Machine-learning estimates, not calculations

| Formula | System | Method | Migration barrier [eV] |
|---|---|---|---|
| rhombohedral yttrium oxide fluoride | Ta_{i} migration, 5+ charge state | estimated r²SCAN | 2.34 |
| rhombohedral lanthanum aluminum oxide | Ge_{i} migration, 4+ charge state | ML-estimated r²SCAN | 1.86 |